Machine-learning estimates, not calculations

zinc-blende Si0.5Ge0.5, cobalt–nitrogen defect pair (Co_i–N_Ge), chemically ordered alloy by ML-predicted HSE -> binding energy (positive if they attract) (Fermi level at the valence band's top) 0.12 eV
wurtzite zinc(II) oxide, vacancy-mediated bromine diffusion on the oxygen sublattice, triply positive by ML-estimated r²SCAN -> migration barrier 1.59 eV
4H-carborundum, vanadium-for-silicon substitution next to a cadmium-for-carbon substitution by surrogate HSE -> binding energy (positive if they attract) (Cd_C(-1) + vanadium_Si(0) → Cd_C–vanadium_Si(-1)) 1.77 eV
monoclinic HfO2 in P21/c, Re on Hf's site next to interstitial K by ML-HSE -> binding energy (positive if they attract) (Re_Hf(0) + K_i(+1) → Re_Hf–K_i(+1)) 0.22 eV
ordered Hf0.5Zr0.5O2 in Pc, No. 7, titanium–iron defect pair (Ti_Hf–Fe_Hf), chemically ordered alloy by ML-HSE (remark: shallow levels aren't counted) -> transition level above valence band (-3/-4) 5.36 eV
rhombohedral yttrium oxide fluoride, vacancy-mediated cadmium diffusion on the yttrium sublattice, net charge -4 by surrogate r²SCAN -> migration barrier 2.8 eV
zinc-blende gallium(III) arsenide, hydrogen–hydrogen defect pair (H_i–H_i) by ML-HSE -> binding energy (positive if they attract) (between neutral defects) 2.78 eV
diamond cubic elemental silicon in Fd-3m, No. 227, sodium–tellurium defect pair (Na_i–Te_Si) by ML-estimated HSE -> binding energy (positive if they attract) (between neutral defects) 0.41 eV
rutile germanium oxide, tin–iron defect pair (Sn_Ge–Fe_Ge) by ML-predicted HSE -> binding energy (positive if they attract) (Fe_Ge(+1) + Sn_Ge(0) → Fe_Ge–Sn_Ge(+1)) 0.12 eV
indium gallium zinc oxide in P2/m, No. 10, indium–beryllium defect pair (In_i–Be_Zn), chemically ordered alloy by estimated HSE (remark: shallow levels aren't counted) -> transition level above valence band (+3/+1) 2.56 eV
zinc-blende gallium(III) phosphide, Ge_i migration, net charge 0 by ML-predicted HSE -> migration barrier 0.82 eV
rhombohedral lanthanum aluminum oxide in R-3c, No. 167, gallium–barium defect pair (Ga_Al–Ba_Al) by ML-HSE (remark: shallow levels aren't counted) -> transition level above valence band (+2/+1) 0.31 eV